These calculated values have been blurred a little, so none is exact

Q: What does approximate HSE06 give for C at a site normally held by O adjacent to an interstitial Na atom in alpha-quartz SiO2 (space group P3221) (remark: C_O–Na_i(+1) is lower with its parts further apart)?
A: The fixed-charge binding energy for C_O(0) + Na_i(+1) → C_O–Na_i(+1) is -0.25 eV.

Task: estimate the approximate HSE06 result for B at a Ga site next to In in place of one Ga atom in wurtzite GaN (space group P63mc).
Answer: binding energy evaluated at the valence band's top 0.32 eV

Task: estimate the approximate HSE06 result for the 1NN complex of the F_S substitutional defect with O occupying one S site in 2H-MoS2 (space group P63/mmc).
Answer: binding energy (positive if they attract) (F_S(-1) + O_S(0) → F_S–O_S(-1)) 0.21 eV

Q: What does approximate HSE06 give for the nearest-neighbour configuration of Hf substituting for In and C occupying one O site in bixbyite In2O3?
A: The neutral-state association energy is -0.59 eV.

Task: estimate the approximate HSE06 result for a complex of Ta occupying one Hf site and the H interstitial at nearest-neighbour separation in monoclinic HfO2.
Answer: binding energy for Ta_Hf(+1) + H_i(+1) → Ta_Hf–H_i(+2) 0.01 eV

Task: estimate the approximate HSE06 result for a nearest-neighbor pair of a Mg_Si substitution and a Ge_Si substitution in beta-Si3N4 (space group P63/m) (remark: Ge_Si–Mg_Si(-4) has rearranged away from the named sites; some electrons of Ge_Si–Mg_Si(-4) may be the host's own; Ge_Si–Mg_Si(-4) may not be converged).
Answer: pair binding energy at total charge -4 -1.04 eV

Q: What does approximate HSE06 give for a B_C substitution paired with an extra, interstitial O atom in 4H-SiC?
A: The binding energy (Fermi level at the valence band's top) is 2.76 eV.

Task: estimate the approximate HSE06 result for a complex of the B_Be substitutional defect and the H_i defect at nearest-neighbour separation in wurtzite BeO (space group P63mc).
Answer: energy gain upon B_Be(+1) + H_i(-1) → B_Be–H_i(0) 1.11 eV

Q: What does approximate HSE06 give for Al on Zr's site next to a vacancy of O in baddeleyite (ZrO2)?
A: The pair binding energy (Al_Zr(-1) + v_O(0) → Al_Zr–v_O(-1)) is 0.16 eV.

Q: What does approximate HSE06 give for a complex of C substituting for Al and a V_Al vacancy in α-Al2O3 (remark: v_Al can rearrange into a lower defect)?
A: The binding energy (positive if they attract) (C_Al(+1) + v_Al(0) → C_Al–v_Al(+1)) is 1.34 eV.

Q: What does approximate HSE06 give for the C_Si-Sn_Si pair in silicon?
A: The stabilization energy of the pair in C_Si(0) + Sn_Si(0) → C_Si–Sn_Si(0) is 0.6 eV.